README: all listed values are machine-learned estimates of what the stated method would give and should not be cited as calculations or measurements. Some random noise has been added.

For Be occupying one Si site sitting between the amorphous ScTaO4 film and the SiGe(001) surface (remark: an idealized interface; a learned potential made the glass), we find the ML-predicted r2SCAN segregation energy (negative when the best interface site is more stable than a site inside the semiconductor) to be about -0.6 eV.
What does ML-predicted r2SCAN give for the segregation energy (best interface site versus semiconductor bulk, negative values favour pile-up) of an extra F atom between lattice sites sitting between the LaNi3 (relaxed from COD 1539220) film and the Si(111) surface (remark: an idealized interface)? -2.55 eV.
According to ML-predicted r2SCAN, the best-site segregation energy (interface minus semiconductor interior) for the Zn_i defect at the plane of contact between amorphous Sc0.8Y0.2O1.5 and Si(001) (remark: an idealized interface; a learned potential made the glass) equals -0.89 eV.
The value we adopt for the ML-predicted r2SCAN best-site segregation energy (interface minus semiconductor interior) of C on the Si sublattice where Ca meets Si(110) (remark: an idealized interface) is about -1.3 eV.
With ML-predicted r2SCAN, the dopant segregation energy for an extra Ru atom between lattice sites at the Si(110) face beneath a layer of La (fcc) (remark: an idealized interface) is -2.7 eV.
ML-predicted r2SCAN segregation energy (negative when the best interface site is more stable than a site inside the semiconductor) for Al substituting for Ge at the junction of Sn and Ge(001) (remark: an idealized interface): -0.4 eV.
The value we adopt for the ML-predicted r2SCAN segregation energy per dopant atom of Pt3Si on SiGe(001) with an interstitial Mo atom at the interface (remark: an idealized interface) is -2.4 eV.
Q: What is the ML-predicted r2SCAN segregation energy (negative when the best interface site is more stable than a site inside the semiconductor) for the Cu_i defect where amorphous Ho2Si2O7 meets Si(001) (remark: an idealized interface; a learned potential made the glass)? A: -1.0 eV.
The predicted segregation energy (final minus initial energy as the dopant leaves the semiconductor interior for the best interface site) for the WNi4/Ge(111) heterointerface hosting an interstitial Co atom (remark: an idealized interface), using ML-predicted r2SCAN, is -1.3 eV.
When an interface between HfB2 (AlB2 type) and Si(001) containing an extra Cu atom between lattice sites (remark: an idealized interface) is treated with ML-predicted r2SCAN, the segregation energy (best interface site versus semiconductor bulk, negative values favour pile-up) is -1.3 eV.
The ML-predicted r2SCAN dopant segregation energy (best interface site relative to the semiconductor interior, negative if the interface is preferred) for a single Ag interstitial located at the Si(110)/BaGe6 boundary (remark: an idealized interface) is -2.3 eV.
Note on an interface between ScIr2 and Ge(111) containing one Ru atom in an interstitial position (remark: an idealized interface): segregation energy (negative when the best interface site is more stable than a site inside the semiconductor) with ML-predicted r2SCAN is -2.91 eV.
For the bulk-to-interface segregation energy for a substitutional N atom placed at the La2Ni3-on-Si(001) interface (remark: an idealized interface), the ML-predicted r2SCAN value is -2.5 eV.
For a single Al atom replacing Si at the plane of contact between amorphous Y2Zr2O7 and Si3Ge(001) (remark: an idealized interface; a learned potential made the glass), the ML-predicted r2SCAN segregation energy per atom (most stable interface position minus a position inside the semiconductor) is -1.13 eV.
The segregation energy (best interface site versus semiconductor bulk, negative values favour pile-up) obtained with ML-predicted r2SCAN for the Ni2Si/SiGe(110) interface with S on the Si sublattice (remark: an idealized interface) is about -1.7 eV.
ML-predicted r2SCAN puts the segregation energy per atom (most stable interface position minus a position inside the semiconductor) for the Cu interstitial at the buried interface of NiGe-covered Si(110) (remark: an idealized interface) at -1.81 eV.
